These notes report only estimates from a machine-learned model of what the named methods would give, not calculations or measurements. Some random noise has been added.

Note that the ML-HSE06 binding energy (drop in energy from two distant neutral defects to one neutral pair) for Ge at a site normally held by Si and N substituting for Si on neighbouring sites in Si (Fd-3m) is about 0.4 eV.
The ML-HSE06 total association energy (energy released when the vacancy and all dopants come together, all species neutral) for the SiAlV cluster in Ge is 1.2 eV.
Property: binding energy; system: the nearest-neighbour configuration of the O interstitial and F occupying one Si site in SiGe (F-43m) (remark: all defects neutral); ML-HSE06 value: about 1.7 eV.
With the ML-HSE06 functional, the pair binding energy for one F atom in an interstitial position in the first coordination shell of a single Fe atom replacing Ge in SiGe, ordered as zinc blende (the real alloy is random) (remark: all defects neutral) works out to 0.8 eV.
Checked the ML-HSE06 pair binding energy (energy of the isolated neutral defects minus that of the neutral pair) for SiGe (F-43m) containing B at an interstitial site and Cr at an interstitial site as nearest neighbours and got 1.85 eV.
[ML-HSE06] The neutral-pair binding energy (positive when the pair is more stable than its separate neutral parts) for the 1NN complex of Ca on the Si sublattice with the Au interstitial in SiGe, ordered as zinc blende (the real alloy is random) is 2.5 eV.
